Task: estimate the ML-r²SCAN+rVV10 result for R-3m Sb2Te3(0001) on a Pnma TiSi(001) substrate (remark: this method failed a lab check).
Answer: work of separation (WoS) 0.90 J/m2

Q: What does ML-r²SCAN+rVV10 give for P-3m1 SrMg2Bi2(0001) on Pm-3m CsPbCl3(100) (remark: this method failed a lab check)?
A: The work of separation (WoS) is 0.64 J/m2.